ML-r2SCAN+rVV10 gives magnesium oxide (100) grown on magnesium silicon arsenide (101) a dipole potential step across the interface of -1.43 eV.
ML-r2SCAN+rVV10 predicts that Pt$_{3}$Ge$_{2}$(001) grown on Ba$_{2}$ZnAs$_{2}$(010) has a dipole potential step across the interface of 2.61 eV.
ML-r2SCAN+rVV10 gives palladium tetrafluoride (010) grown on indium monoselenide (0001) (P$\bar{6}$m2) a dipole potential step across the interface of 3.56 eV.
ML-r2SCAN+rVV10 predicts that titanium monoxide (001) grown on aluminum antimonide (110) has a dipole potential step across the interface of -1.52 eV.
ML-r2SCAN+rVV10 predicts that P63/mmc NiAs(10-10) on C2/c Ta2O5(100) has a dipole potential step across the interface of -0.09 eV.
ML-r2SCAN+rVV10 gives sodium chloride (100) grown on lanthanum copper oxysulfide (102), fit 2 a dipole potential step across the interface of -0.43 eV.
ML-r2SCAN+rVV10 gives iridium oxide (100) grown on germanium(111) a dipole potential step across the interface of 1.47 eV.
ML-r2SCAN+rVV10 gives indium monoselenide (0001) (P6$_{3}$/mmc) grown on zirconium silicate (100) a dipole potential step across the interface of -0.09 eV.